Estimates, from a fitted model

# ML-estimated bulk modulus [GPa]; ML-estimated volume per atom [Å³]; ML-estimated thermal conductivity [W/(m K)]; ML-estimated highest Raman-active frequency [cm⁻¹]
EuCo1.83Ni0.17As2 53 17.3 9 270
Ba1.92Ti0.98Si0.06O4 69 17.4 1.7 830